Predictions of a model fitted to DFT for possibly hypothetical materials (not calculations)

When HfCoCuIn (space group F-43m) is calculated with ML-r2SCAN meta-GGA, the reflectance at a wavelength of 650 nm is 50.4 %.
When AgMgTe2 (space group Amm2) is calculated with ML-r2SCAN+rVV10, the reflectance at a wavelength of 650 nm is 36.2 %.
We ran ML-r2SCAN meta-GGA on V6Ni9Mo12C4 (space group Fmm2) and found that its reflectance at a wavelength of 650 nm is 62.6 %.
We ran ML-r2SCAN meta-GGA on TiTaGaN (space group P-6m2) and found that its reflectance at a wavelength of 650 nm is 50.4 %.
When Y4GaBSe2 (space group P63mc) is calculated with ML-r2SCAN+rVV10, the reflectance at a wavelength of 650 nm is 40.0 %.
When HfTeSc5 (space group P4/mmm) is calculated with ML-r2SCAN meta-GGA, the reflectance at a wavelength of 650 nm is 51.9 %.
We ran ML-r2SCAN meta-GGA on ZrTl3 (space group I4/mmm) and found that its reflectance at a wavelength of 650 nm is 61.4 %.
When CaPt4Al6 (space group P-6m2) is calculated with ML-r2SCAN meta-GGA, the reflectance at a wavelength of 650 nm is 68.9 %.
When YAg2Si2 (space group I4/mmm) is calculated with ML-r2SCAN meta-GGA, the reflectance at a wavelength of 650 nm is 49.2 %.
When Nb14InSb (space group Cmmm) is calculated with ML-r2SCAN meta-GGA, the reflectance at a wavelength of 650 nm is 62.2 %.
We ran ML-r2SCAN meta-GGA on Al3InFe7 (space group Immm) and found that its reflectance at a wavelength of 650 nm is 55.5 %.
We ran ML-r2SCAN meta-GGA on ZrTaOs (space group Cmcm) and found that its reflectance at a wavelength of 650 nm is 57.5 %.
We ran ML-r2SCAN meta-GGA on LaRu2Tl2C (space group P4/mmm) and found that its reflectance at a wavelength of 650 nm is 50.9 %.
When TiPt12As3 (space group P4/mmm) is calculated with ML-r2SCAN meta-GGA, the reflectance at a wavelength of 650 nm is 57.2 %.
We ran ML-r2SCAN meta-GGA on Sr2ORh4P3 (space group P-4m2) and found that its reflectance at a wavelength of 650 nm is 51.2 %.
We ran ML-r2SCAN meta-GGA on Sc4Ru3In (space group P4/mmm) and found that its reflectance at a wavelength of 650 nm is 49.7 %.
When Sr2Al8Si (space group P4/mmm) is calculated with ML-r2SCAN meta-GGA, the reflectance at a wavelength of 650 nm is 63.9 %.
When LuSc2InC (space group P4/mmm) is calculated with ML-r2SCAN meta-GGA, the reflectance at a wavelength of 650 nm is 46.8 %.
When Sr3Zn9Ga2 (space group Immm) is calculated with ML-r2SCAN meta-GGA, the reflectance at a wavelength of 650 nm is 67.3 %.
We ran ML-r2SCAN meta-GGA on Fe2PdGa (space group F-43m) and found that its reflectance at a wavelength of 650 nm is 60.7 %.
We ran ML-r2SCAN meta-GGA on Y2ScGe (space group P21/m) and found that its reflectance at a wavelength of 650 nm is 47.0 %.
When Sc3HfNi4 (space group I4/mmm) is calculated with ML-r2SCAN meta-GGA, the reflectance at a wavelength of 650 nm is 37.7 %.
We ran ML-r2SCAN meta-GGA on Ba2MgTi3Sn4 (space group Pmm2) and found that its reflectance at a wavelength of 650 nm is 47.1 %.
When BaGaSbF (space group P4/nmm) is calculated with ML-r2SCAN+rVV10, the reflectance at a wavelength of 650 nm is 38.4 %.